Machine-learning estimates, not calculations

With ML-r²SCAN+rVV10, we obtain for the GdGaO3(001)/ScN(100) interface a work of separation of 1.28 J/m^2.

With ML-r²SCAN+rVV10, we obtain for the Cd(0001)/baddeleyite-structured ZrO2(001) interface (remark: this method failed a lab check: a work of adhesion's change between two substrates) a work of separation of 0.51 J/m^2.

Calculations on the ZrIr3(111)/LaGa2(0001) interface with ML-r²SCAN+rVV10 yield a work of separation of 3.68 J/m^2.

With ML-r²SCAN+rVV10, we obtain for P2/c YTaO4(001) on P-43m Cu3NbSe4(110) a work of separation of 0.8 J/m^2.

With ML-r²SCAN+rVV10, we obtain for R-3m PdCoO2(01-15) on Fm-3m NdTe(100) a work of separation of 2.67 J/m^2.

Calculations on the CsO(010)/BaTe2(100) interface with ML-r²SCAN+rVV10 yield a work of separation of 0.68 J/m^2.

Calculations on the WS2(0001)/CuInTe2(103) interface with ML-r²SCAN+rVV10 yield a work of separation of 0.19 J/m^2.

With ML-r²SCAN+rVV10, we obtain for the Ni(111)/FePt(001) interface a work of separation of 4.59 J/m^2.

Calculations on the MnGa(001)/PtSi(011) interface with ML-r²SCAN+rVV10 yield a work of separation of 3.1 J/m^2.

Calculations on I4/m XeIF7(001) on P-1 HfZrO4(001) [baddeleyite (001)] with ML-r²SCAN+rVV10 yield a work of separation of 0.37 J/m^2.

With ML-r²SCAN+rVV10, we obtain for the Pt2Ge(10-11)/HfC(100) interface a work of separation of 2.95 J/m^2.

Calculations on Immm Ti3B4(001) on I4/mmm Pt2Si(101) with ML-r²SCAN+rVV10 yield a work of separation of 3.52 J/m^2.

With ML-r²SCAN+rVV10, we obtain for the ScS(100)/B(10-11) interface (remark: this method failed a lab check: work of separation) a work of separation of 2.41 J/m^2.

With ML-r²SCAN+rVV10, we obtain for the CoSi(100)/BaAg5(10-10) interface a work of separation of 1.89 J/m^2.

Calculations on P4/mmm MnPd(110) on P63/mmc Mg3BN3(10-10) with ML-r²SCAN+rVV10 (remark: this method failed a lab check: work of separation) yield a work of separation of 1.74 J/m^2.

Calculations on the YPt3(100)/Fe2B(001) interface with ML-r²SCAN+rVV10 yield a work of separation of 4.61 J/m^2.

With ML-r²SCAN+rVV10, we obtain for the Co2Si(100)/Rb2PbCl6(100) interface (remark: this method failed a lab check: work of separation) a work of separation of 0.75 J/m^2.

Calculations on the HoTl(111)/hexagonal C(0001) interface with ML-r²SCAN+rVV10 yield a work of separation of 0.74 J/m^2.

Calculations on the Nb3S4(11-20)/HfH2(101) interface with ML-r²SCAN+rVV10 yield a work of separation of 1.47 J/m^2.

Calculations on P-62m Pd2Ge(11-21) on P-31m BaSb2O6(10-11) with ML-r²SCAN+rVV10 (remark: this method failed a lab check: work of separation) yield a work of separation of 1.17 J/m^2.

With ML-r²SCAN+rVV10, we obtain for the ScS(100)/Mo2B(001) interface a work of separation of 2.31 J/m^2.

With ML-r²SCAN+rVV10, we obtain for the PbI2(0001)/RbErS2(10-14) interface a work of separation of 0.24 J/m^2.

Calculations on the Pt(111)/Mg-terminated MgB2(0001) interface with ML-r²SCAN+rVV10 (remark: this method has passed no lab check, and failed one on pairs that react) yield a work of separation of 4.27 J/m^2.

Calculations on the Cu3Ge(100)/NaNO3(0001) interface with ML-r²SCAN+rVV10 (remark: this method failed a lab check: work of separation) yield a work of separation of 0.29 J/m^2.